Output of a DFT surrogate for real and hypothetical materials (not first-principles results).

crystal  method  remark  φBn [eV]
AuCu on Si(111)  ML-r2SCAN with HSE06 band edges  this method failed a lab check  0.70
Nb3Ir/CdS(10-10) metal-semiconductor junction  ML-r2SCAN with HSE06 band edges  this method failed a lab check  0.08
ZrAg/BeTe(110) metal-semiconductor junction  ML-r2SCAN with HSE06 band edges  this method failed a lab check  1.45
PdGa/Ge(111) metal-semiconductor junction  ML-r2SCAN with HSE06 band edges  this method failed a lab check  0.65
Ti4P3/SiGe(110) metal-semiconductor junction  ML-r2SCAN with HSE06 band edges  this method failed a lab check  0.60
MoNi3/InP(001) metal-semiconductor junction  ML-r2SCAN with HSE06 band edges  this method failed a lab check  0.39
NbGa3/GaN(0001) metal-semiconductor junction  ML-r2SCAN with HSE06 band edges  this method failed a lab check  1.38
HfPt2/AlN(000-1) metal-semiconductor junction  ML-r2SCAN with HSE06 band edges  this method failed a lab check  2.67